crystal, symmetry, case, functional, isotopically pure lattice thermal conductivity [W/(m K)]
orthorhombic KNaBeF4, #63, evaluated at temperature T = 300 K, ML-r2SCAN, 1.83